| Formula | Symmetry | Theory | Remark | Result |
|---|---|---|---|---|
| monoclinic LaCrOS$_{2}$ | Pm, #6 | ML-r2SCAN | - | average linear thermal expansion coefficient at 300 K 9.4 ppm/K |
| junction between In$_{0.3125}$Ga$_{0.6875}$As$_{0.1875}$P$_{0.8125}$ and Si$_{0.6875}$Au$_{0.28125}$Sn$_{0.03125}$, pseudomorphic on GaAs(001) | - | ML-HSE06 + SOC | this method failed a lab check | valence band offset ΔE$_{v}$ (positive if lower in Si$_{0.6875}$Au$_{0.28125}$Sn$_{0.03125}$) -0.34 eV |
| InGa$_{3}$N$_{4}$(010) [wurtzite (11-20)] with a HfSe$_{2}$(0001) overlayer | - | ML-r2SCAN+rVV10 with HSE06 band edges | - | valence band offset ΔE$_{v}$ (positive if lower in InGa$_{3}$N$_{4}$) 0.00 eV |
| PtIn$_{2}$(111) covered by NdSe(100), coincidence cell 2 | - | ML-r2SCAN+rVV10 | this method failed a lab check | W$_{sep}$ 1.29 J/m² |